## Mo(110) on YF3(111) (β-YF3 structure)
ML-r2SCAN+rVV10 with HSE06 band edges results
n-SBH: 3.6 eV

## RuAl(110) on BaO(110) (rock salt structure)
ML-r2SCAN+rVV10 with HSE06 band edges results
n-SBH: 0.5 eV

## Sn-terminated SrSnO3(010) covered by Co(0001)
ML-r2SCAN+rVV10 with HSE06 band edges results
n-SBH: 0.9 eV

## Cd(0001) on SiO2(110) (rutile structure)
ML-r2SCAN+rVV10 with HSE06 band edges results
n-SBH: 2.5 eV

## CaWO4(001) covered by Pt3Sn(111)
ML-r2SCAN+rVV10 with HSE06 band edges results
n-SBH: 1.6 eV

## Ti(0001) on LaInO3(100) (orthorhombic perovskite structure)
ML-r2SCAN+rVV10 with HSE06 band edges results
n-SBH: 0.6 eV

## brookite-type TiO2(110) covered by Zn(0001)
ML-r2SCAN+rVV10 with HSE06 band edges results
n-SBH: 0.4 eV

## SrMoO4(112) covered by Al(111)
ML-r2SCAN+rVV10 with HSE06 band edges results
n-SBH: 0.6 eV